Task: estimate the ML-DFT-r2SCAN result for a-Pb0.6Ge0.4O1.4 (remark: a learned potential made the glass).
Answer: static k value 16.3

Q: What does ML-DFT-r2SCAN give for amorphous silicon calcium oxynitride (Ca/(Si+Ca) = 0.26, N/(N+O) = 0.47) (remark: a learned potential made the glass)?
A: The static k value is 8.9.

Task: estimate the ML-DFT-r2SCAN result for amorphous P50Si30Hf20 oxide (remark: a learned potential made the glass).
Answer: static k value 5.67

Task: estimate the ML-DFT-r2SCAN result for a-Zr0.49Si0.43Sc0.08O1.96 (remark: a learned potential made the glass).
Answer: static k value 12.2

Task: estimate the ML-DFT-r2SCAN result for a-Zr0.54Hf0.31Pb0.09Zn0.06O1.85 (remark: a learned potential made the glass).
Answer: static k value 22.2

Task: estimate the ML-DFT-r2SCAN result for a-B0.32Ti0.31Si0.23Ge0.14O1.84 (remark: a learned potential made the glass).
Answer: static k value 7.16

Q: What does ML-DFT-r2SCAN give for a-Ge0.14P0.19Te0.51S0.16 (remark: a learned potential made the glass)?
A: The static k value is 20.2.

Q: What does ML-DFT-r2SCAN give for a-Al0.85Mg0.12P0.03O1.47 (remark: a learned potential made the glass)?
A: The static k value is 8.4.